Surrogate-model predictions

1. wurtzite GaN [P63mc], single Sr atom replacing Ga with the H interstitial as its nearest neighbour: surrogate HSE06 (remark: shallow levels aren't counted) transition level above valence band (+1/0) 0.21 eV
2. hexagonal La2O3, P substituting for La beside Ag substituting for La: ML-HSE06 (remark: shallow levels aren't counted) +2/+1 charge-state transition energy above the VBM 1.07 eV
3. zinc-blende SiGe [F-43m], Sb at a site normally held by Si in the first coordination shell of Cr at an interstitial site, an ordered alloy: ML-HSE06 (remark: shallow levels aren't counted) transition level above valence band (+1/0) 1.02 eV
4. 4H-SiC, Ag_Si-Zn_C pair: ML-predicted HSE06 (remark: shallow levels aren't counted) ε(+2/+1) above the valence band maximum 0.04 eV
5. wurtzite AlN, single Hf atom replacing Al and the Re_Al substitutional defect side by side: surrogate HSE06 (remark: shallow levels aren't counted) location of ε(+1/0) above the valence band edge 3.88 eV
6. monoclinic ZrO2 [P2_1/c], Ca replacing Zr paired with the vanadium interstitial: ML-hybrid DFT (HSE06) (remark: shallow levels aren't counted) (0/-1) charge transition level above the VBM 3.69 eV
7. MgO [Fm-3m], 1NN complex of N on the O sublattice with La at a site normally held by Mg: estimated HSE06 (remark: shallow levels aren't counted) transition level above valence band (+2/+1) 0.62 eV
8. ZB GaAs, N_i interstitial beside a Sn atom occupying a Ga site: ML-estimated HSE06 (remark: shallow levels aren't counted) ε(+1/0) − E_V 0.26 eV